Estimates, from a fitted model

For each compound: ML-estimated formation enthalpy [eV per atom]; ML-estimated volume per atom [Å³]; ML-estimated hardness [GPa]
AgLaF4: -3.31 15.3 1.91
TeS7Mo3I6: -0.38 31 1.10
NiFeTb2: -0.19 20 2.57
Ni5I2O4: -0.92 15.7 4.24
Sb3Ru: -0.23 24 4.99
Fe3In7: 0.00 19.5 3.54
P4Pd5: -0.51 15.1 4.75
Br2I: -0.17 37 0.61
Au11Mn4: -0.14 16.6 1.82
YbCo: -0.17 18.9 1.92
Na3YTe3Au3Cl27: -1.01 28 0.88
Li2MgF4: -3.52 10.0 2.39
LaGa2Mg: -0.52 23 3.27
LaO2: -3.27 15.0 6.3
Hf0.08Ti0.92H1.5: -0.46 8.4 6.4
Ge4Bi2O7 (R-3m, No. 166): -1.49 15.8 5.1
MnPF6: -2.77 14.1 1.99
TmBr3 (thulium(III) bromide): -2.16 34 0.67
MoGd6O12 (R-3, No. 148): -3.46 14.0 7.7
K2CdF4: -2.77 17.6 0.98
Cr5Se6: -0.70 19.0 2.83
O0.9Sn0.1: -0.21 15.2 2.35
Li12Sb4S13: -1.07 20 1.50
Dy2Se2O: -2.77 21 4.11